| crystal | method | remark | Ec − EF at the interface [eV] |
|---|---|---|---|
| 1L-BiOCl in contact with graphite | ML-r2SCAN+rVV10 with HSE06 band edges | this method failed a lab check | -0.01 |
| 1L-WSe2 in contact with NiSi2(111) | ML-r2SCAN+rVV10 with HSE06 band edges | this method failed a lab check | 0.94 |
| 1L-SnSe in contact with Ir(110) | ML-r2SCAN+rVV10 with HSE06 band edges | this method failed a lab check | 0.58 |
| 1L-GaTe in contact with RhTe2 | ML-r2SCAN+rVV10 with HSE06 band edges | this method failed a lab check | 1.07 |
| 1L-GaTe in contact with TaC(100) | ML-r2SCAN+rVV10 with HSE06 band edges | this method failed a lab check | 0.29 |
| 1L-GaTe in contact with Zn(0001) | ML-r2SCAN+rVV10 with HSE06 band edges | this method failed a lab check | 0.61 |
| 1L-HfS2 in contact with Os(0001) | ML-r2SCAN+rVV10 with HSE06 band edges | this method failed a lab check | 0.44 |
| 1L-SnSe in contact with Nb2CS2 | ML-r2SCAN+rVV10 with HSE06 band edges | this method failed a lab check | 1.57 |
| 1L-MoSSe (S side down) in contact with HfSiS | ML-r2SCAN+rVV10 with HSE06 band edges | this method failed a lab check | 0.48 |
| 1L-GaTe in contact with Ag(100) | ML-r2SCAN+rVV10 with HSE06 band edges | this method failed a lab check | 0.45 |
| 1L-SnSe2 in contact with Mo(110) | ML-r2SCAN+rVV10 with HSE06 band edges | this method failed a lab check | 0.49 |
| 1L-HfSe2 in contact with In(101) | ML-r2SCAN+rVV10 with HSE06 band edges | this method failed a lab check | 0.18 |
| 1L-GaSe in contact with graphite | ML-r2SCAN+rVV10 with HSE06 band edges | this method failed a lab check | 1.20 |
| monolayer PdS2 on Cr(110) | ML-r2SCAN+rVV10 with HSE06 band edges | this method failed a lab check | 1.13 |
| 1L-ZrNCl in contact with Nb(100) | ML-r2SCAN+rVV10 with HSE06 band edges | this method failed a lab check | -0.20 |
| 1L-WS2 in contact with Cd(0001) | ML-r2SCAN+rVV10 with HSE06 band edges | this method failed a lab check | 0.32 |
| 1L-Bi2Se3 in contact with TiSe2 | ML-r2SCAN+rVV10 with HSE06 band edges | this method failed a lab check | 0.00 |
| 1L-antimonene in contact with Zn(10-10) | ML-r2SCAN+rVV10 with HSE06 band edges | this method failed a lab check | 0.79 |
| 1L-phosphorene in contact with Ga(010) | ML-r2SCAN+rVV10 with HSE06 band edges | this method failed a lab check | 0.56 |
| 1L-PbI2 in contact with TiTe2 | ML-r2SCAN+rVV10 with HSE06 band edges | this method failed a lab check | 0.78 |
| monolayer α-In2Se3 (octahedral In down) on VTe2 | ML-r2SCAN+rVV10 with HSE06 band edges | this method failed a lab check | -0.16 |
| 1L-ZrNCl in contact with Sn(101) | ML-r2SCAN+rVV10 with HSE06 band edges | this method failed a lab check | 0.18 |
| 1L-InSe in contact with Ag(100) | ML-r2SCAN+rVV10 with HSE06 band edges | this method failed a lab check | 0.12 |
| 1L-BiOI in contact with Cd(10-10) | ML-r2SCAN+rVV10 with HSE06 band edges | this method failed a lab check | -0.42 |
| 1L-HfSe2 in contact with Ni(111) | ML-r2SCAN+rVV10 with HSE06 band edges | this method failed a lab check | 0.23 |
| 1L-arsenene in contact with CoSi2(110) | ML-r2SCAN+rVV10 with HSE06 band edges | this method failed a lab check | 0.74 |
| 1L-WSSe (Se side down) in contact with Rh(100) | ML-r2SCAN+rVV10 with HSE06 band edges | this method failed a lab check | 1.11 |
| monolayer MoSi2N4 on HfN(100) | ML-r2SCAN+rVV10 with HSE06 band edges | this method failed a lab check | -0.15 |
| monolayer WS2 on Cu(111) | ML-r2SCAN+rVV10 with HSE06 band edges | this method failed a lab check | 0.56 |
| 1L-phosphorene in contact with TiN(100) | ML-r2SCAN+rVV10 with HSE06 band edges | this method failed a lab check | 0.11 |
| monolayer PdSe2 on Ca2N | ML-r2SCAN+rVV10 with HSE06 band edges | this method failed a lab check | 0.94 |
| 1L-GaS in contact with Rh(111) | ML-r2SCAN+rVV10 with HSE06 band edges | this method failed a lab check | 1.00 |